# Approximate values from a learned model

Compound & Space group & Case & Theory & Remark & Result \\
\hline
C$_8$H$_5$NO$_8$U & C2/c & - & ML-HSE06 & - & predicted band gap 4.00 eV \\
Ni$_4$B$_3$/H-terminated diamond(001) Schottky contact & - & - & ML-r2SCAN & - & interface energy 2.32 J/m² \\
BaGeO$_3$(001) (P2$_1$2$_1$2$_1$) with a SnSe(100) (Pnma) overlayer, coincidence cell 2 & - & - & ML-r²SCAN+rVV10 & this method failed a lab check & work of separation 0.46 J/m² \\
amorphous ZrO$_{2}$-P$_{2}$O$_{5}$-Ta$_{2}$O$_{5}$ (molar ratio 78:15.2:6.7) & - & - & ML-r²SCAN+rVV10 & a learned potential made the glass & Young's modulus 99 GPa \\
TiSi$_2$(111) (Fddd)/SrZnO$_2$(001) (Pnma) & - & - & ML-r²SCAN+rVV10 with HSE06 band edges & this method failed a lab check & electron barrier 0.52 eV \\
ordered Zn$_{0.25}$Cd$_{0.75}$SbO$_2$F & P2$_1$/m & - & ML-r2SCAN & - & hole mass 2.98 m_e \\
SrMn2AlAsPt & P63/mmc & - & ML-HSE06 & - & predicted band gap 0.00 eV \\
SrMoO$_3$(110) (cubic perovskite type) covered by Pt(001) & - & - & ML-r²SCAN+rVV10 & this method failed a lab check & work of separation 2.32 J/m² \\
Ba$_2$LaAg$_5$S$_6$ & C2/m & Ta$_{La}$ center & ML-HSE06 & further charges may be stable & transition level above valence band (+1/0) 1.48 eV \\
CaAg$_2$TiS$_4$ & P-1 & - & ML-HSE06 & - & electronic permittivity 6.60 \\
Pd$_2$Si(0001) (Fe2P type) covered by Pd(001) & - & - & ML-r²SCAN+rVV10 & this method failed a lab check & work of separation 3.54 J/m² \\
AuLa$_5$As$_4$ & I4/m & - & ML-r2SCAN & - & formation energy -1.60 eV per atom \\
TaN(100)/1L HfSe$_2$ contact & - & - & ML-r²SCAN+rVV10 with HSE06 band edges & this method failed a lab check & electron barrier 0.16 eV \\
amorphous Al$_{0.53}$Si$_{0.38}$Sc$_{0.09}$O$_{1.69}$ & - & - & ML-r2SCAN & a learned potential made the glass & predicted gap with tail states 4.35 eV \\
amorphous Ge$_{35}$Se$_{46}$Te$_{19}$ & - & - & ML-r²SCAN with HSE06's shift & a learned potential made the glass; this method failed a lab check & predicted Tauc gap 1.00 eV \\
amorphous Si$_{0.51}$Al$_{0.22}$B$_{0.15}$Mg$_{0.12}$O$_x$N$_y$ (N/(N+O) = 0.6) & - & - & ML-r²SCAN+rVV10 & a learned potential made the glass & Young's modulus 169 GPa \\
La$_2$AgAlTe$_5$ & Cmc2$_1$ & - & ML-r²SCAN+rVV10 & - & shear modulus 22.3 GPa \\
amorphous As$_2$Ge$_{34}$Si$_{17}$Te$_{47}$ & - & - & ML-r2SCAN & a learned potential made the glass & static dielectric constant 20.3 \\
LiY$_6$Al$_3$Se$_{14}$ & P3 & - & ML-evGW0 & - & predicted band gap 3.51 eV \\
Ca$_3$Au$_4$In$_4$ & Immm & - & ML-r2SCAN & - & plasma frequency 4.52 eV \\
La2AlRhO6 & Pmc21 & - & ML-r2SCAN & - & electronic permittivity 5.83 \\
amorphous Si–C–H (16 at.% Si, 50 at.% C and 34 at.% H, 2.087 g/cm3) & - & - & ML-r²SCAN+rVV10 & a learned potential made the glass & Young's modulus 134 GPa \\
Sc(0001)/1L phosphorene contact & - & - & ML-r²SCAN+rVV10 with HSE06 band edges & this method failed a lab check & electron barrier 0.79 eV \\
amorphous W$_{0.57}$Sr$_{0.23}$Mg$_{0.2}$O$_{2.14}$ & - & - & ML-r²SCAN+rVV10 & a learned potential made the glass & Young's modulus 46.3 GPa \\